A machine-learned model estimated all of the following values to approximate the stated functional; they are not calculations or measurements. Some random noise has been added.

The value we adopt for the ML-estimated hybrid DFT (HSE06) binding energy (positive if they attract) (between neutral defects) of a defect pair of nickel incorporated on the silicon sublattice and a hydrogen interstitial (Ni_Si–Hᵢ) in zinc-blende SiGe (an ordered alloy) is 2.1 eV.
Question: For the platinum-lithium pair (PtSi–LiSi) in zincblende SiGe (chemically ordered alloy), what is the binding energy (positive if they attract) (between neutral defects) in ML-estimated hybrid DFT (HSE06)? Answer: 0.6 eV.
Entry for a B–Ga defect pair (B_{i}–Ga_{Si}) in Si: ML-estimated hybrid DFT (HSE06) binding energy for neutral defects (positive if bound) = 1.6 eV.
At the ML-estimated hybrid DFT (HSE06) level, the total binding energy for a dopant-vacancy complex of composition Ga2AsV in diamond-cubic Ge (Fd-3m) (remark: all defects neutral) is 2.6 eV.
As for a vacancy decorated with two Se on adjacent substitutional sites in germanium (Ge) with an extra Nb atom between lattice sites attached (remark: all defects neutral), the binding energy of the added interstitial with ML-estimated hybrid DFT (HSE06) comes out at about 2.2 eV.
For a boron dopant on a silicon site next to a chromium interstitial defect in zinc-blende SiGe (an ordered alloy), we find the ML-estimated hybrid DFT (HSE06) binding energy Eb for neutral pair from neutral constituents (energy cost of separating the pair) to be 1.7 eV.
The ML-estimated hybrid DFT (HSE06) binding energy (positive if they attract) (between neutral defects) for the (Cu_i + O_i) complex in diamond-cubic germanium (No. 227) is 0.8 eV.
The predicted binding energy (positive if they attract) (between neutral defects) for Fe on Si's site next to Sn on Si's site in zinc-blende SiGe (F-43m, an ordered alloy), using ML-estimated hybrid DFT (HSE06), is about 0.53 eV.
